Properties predicted by machine learning (not simulated directly):

## P-3m1 La2O2Se(0001) on P42/mnm GeO2(101)
ML-r2SCAN+rVV10 with HSE06 band edges results
valence band offset ΔEv (positive if lower in the substrate): 1.96 eV